Machine-learning estimates, not calculations

We ran ML-estimated DFT-HSE06 on a pair made of substitutional C and substitutional Sc (CSi–ScSi) in elemental silicon and found that its pairing energy for neutral defects (positive means attraction) is 0.91 eV.
When a pair made of a C interstitial and a Cl interstitial (C_i–Cl_i) in tetragonal rutile tin(IV) oxide is calculated with estimated DFT-HSE06, the pairing energy for neutral defects (positive means attraction) is 1.22 eV.
We ran estimated DFT-HSE06 on a pair made of Se at the O position and a Cr interstitial (Se_O–Cr_i) in rhombohedral perovskite lanthanum aluminium oxide (remark: shallow levels aren't counted) and found that its (5+/4+) charge transition level above the VBM is 0.81 eV.
When a pair made of Al at the Zr position and a Cu interstitial (Al_Zr–Cu_i) in monoclinic zirconium(IV) oxide is calculated with ML-DFT-HSE06, the pairing energy for neutral defects (positive means attraction) is 4.8 eV.